formula  symmetry  functional  interband ε_2 at 0.5 eV
CoSi3Sm  I4mm  ML-r2SCAN meta-GGA  32.1
AlCoLaNbY2  I4mm  ML-r2SCAN meta-GGA  60
CuPd2Tm4  R-3m  ML-r2SCAN meta-GGA  80
Au24Ga4Mg3Sb8  I4/mmm  ML-r2SCAN meta-GGA  133
Pt3Rh3Ta8  Cm  ML-r2SCAN meta-GGA  109
GeOScZn  P4/nmm  ML-r2SCAN meta-GGA  17.1
Ga8Si  Pmna  ML-r2SCAN meta-GGA  179
CaNNiSi  P4/nmm  ML-r2SCAN meta-GGA  13.2